CuSe3Y4 (space group Cmmm, orthorhombic)
functional: ML-HSE06
predicted band-gap energy: 0.0 eV